Estimated by a model fitted to DFT

When Pb(110) [Fm-3m] with a Nb3Si2(100) [P4/mbm] overlayer is calculated with ML-estimated r2SCAN+rVV10, the ideal work of separation (W_sep) is 2.12 J/m^2. We ran ML-estimated r2SCAN+rVV10 on AgGaS2(110) [I-42d] with a Nb3B2(100) [P4/mbm] overlayer (remark: this method failed a lab check: work of separation) and found that its ideal work of separation (W_sep) is 2.6 J/m^2. When Sb2TeSe2(0001) [R3m] with an Ag2O3(110) [Fdd2] overlayer is calculated with ML-estimated r2SCAN+rVV10, the ideal work of separation (W_sep) is 1.42 J/m^2. We ran ML-estimated r2SCAN+rVV10 on CdSe(10-10) [P63mc] with a TaAs2(10-1) [C2/m] overlayer (remark: this method failed a lab check: work of separation) and found that its ideal work of separation (W_sep) is 0.62 J/m^2. When NiAl(110) deposited on Ta3N5(110) is calculated with ML-estimated r2SCAN+rVV10 (remark: this method failed its lab check), the separation work is 1.34 J/m^2. When Fm-3m Co2MnSn(110) on Cmcm NaAlF4(010) is calculated with ML-estimated r2SCAN+rVV10 (remark: this method failed a lab check: work of separation), the ideal work of separation (W_sep) is 0.31 J/m^2. We ran ML-estimated r2SCAN+rVV10 on Mg2Sn(110) [Fm-3m] with a PtAl(110) [P213] overlayer (remark: this method failed a lab check: work of separation) and found that its ideal work of separation (W_sep) is 2.43 J/m^2. We ran ML-estimated r2SCAN+rVV10 on TmTl(111) [Pm-3m] with a Cr2AlC(0001) [P63/mmc] overlayer and found that its ideal work of separation (W_sep) is 3 J/m^2. We ran ML-estimated r2SCAN+rVV10 on InP(100) [F-43m] with a LiRhO2(10-14) [R-3m] overlayer and found that its ideal work of separation (W_sep) is 1.69 J/m^2. We ran ML-estimated r2SCAN+rVV10 on CdS(100) [F-43m] with a W(110) [Im-3m] overlayer (remark: this method failed a lab check: work of separation) and found that its ideal work of separation (W_sep) is 2.55 J/m^2. We ran ML-estimated r2SCAN+rVV10 on AgMg(110) on N-ended MoN(11−20) (δ-MoN structure) (remark: this method has passed no lab check, and failed one on pairs that react) and found that its separation work is 1.57 J/m^2. When Nb3Au(111) [Pm-3n] with a Fe(110) [Im-3m] overlayer is calculated with ML-estimated r2SCAN+rVV10, the ideal work of separation (W_sep) is 4.23 J/m^2. When P63/mmc Sr(10-11) on I4/mmm Y2BiO2(001) is calculated with ML-estimated r2SCAN+rVV10, the ideal work of separation (W_sep) is 2.03 J/m^2. We ran ML-estimated r2SCAN+rVV10 on KCl(110) [Fm-3m] with a ZnCl2(010) [Pna21] overlayer and found that its ideal work of separation (W_sep) is 0.54 J/m^2. When LaAlO3(10-14) [R-3c] with a RbSmO2(10-14) [R-3m] overlayer is calculated with ML-estimated r2SCAN+rVV10, the ideal work of separation (W_sep) is 0.98 J/m^2. We ran ML-estimated r2SCAN+rVV10 on BiOF(001) [P4/nmm] with a Mg2SiO4(100) [Pnma] overlayer and found that its ideal work of separation (W_sep) is 0.82 J/m^2.